Crystal & Space group & Theory & Remark & Result \\
\hline
amorphous 71.1TiO2–17.5SiO2–8.2GeO2–3.1Ta2O5 (mol%) & - & ML-DFT-r2SCAN & a learned potential made the glass & static dielectric constant ε_0 18.2 \\
monoclinic Fe15P64Re & C2 & ML-r2SCAN+rVV10 & - & incompressibility 153 GPa \\